# Values estimated by a neural network for materials that may not exist

When two-layer V$_2$PdSe$_6$ is calculated with ML-r²SCAN+rVV10 (remark: this method failed a lab check), the work of separation is 0.378 J/m².
We ran ML-r²SCAN+rVV10 on two-layer Bi$_4$Te$_3$Se$_3$ (remark: this method failed a lab check) and found that its work of separation is 0.292 J/m².
When two-layer VI$_2$ is calculated with ML-r²SCAN+rVV10 (remark: this method failed a lab check), the work of separation is 0.206 J/m².
When two-layer VBr$_2$ is calculated with ML-r²SCAN+rVV10 (remark: this method failed a lab check), the work of separation is 0.205 J/m².
When bilayer Np2I5 is calculated with ML-r²SCAN+rVV10 (remark: this method failed a lab check), the work of separation is 0.231 J/m².
We ran ML-r²SCAN+rVV10 on bilayer PtSeO3 (remark: this method failed a lab check) and found that its work of separation is 0.419 J/m².
When two-layer La$_2$N is calculated with ML-r²SCAN+rVV10 (remark: this method failed a lab check), the work of separation is 0.399 J/m².
We ran ML-r²SCAN+rVV10 on bilayer TaOsO4 (remark: this method failed a lab check) and found that its work of separation is 0.434 J/m².
We ran ML-r²SCAN+rVV10 on bilayer TaOsTe4 (remark: this method failed a lab check) and found that its work of separation is 0.364 J/m².
When bilayer ZnTe is calculated with ML-r²SCAN+rVV10 (remark: this method failed a lab check), the work of separation is 0.287 J/m².
When bilayer CdCl2 is calculated with ML-r²SCAN+rVV10 (remark: this method failed a lab check), the work of separation is 0.181 J/m².
When two-layer Pd$_2$S is calculated with ML-r²SCAN+rVV10 (remark: this method failed a lab check), the work of separation is 0.494 J/m².